Estimates, from a fitted model

ML-estimated electron affinity EA [electron volts]
ZnSb2Te4: 4.38
Al$_2$F$_7$K: 0.94
Gd$_3$O$_{15}$Tb$_6$Y: 0.92
SnH$_5$CBr$_{1.96}$N$_2$Cl$_{1.04}$: 3.56
NaBr$_{0.94}$I$_{0.06}$: 0.92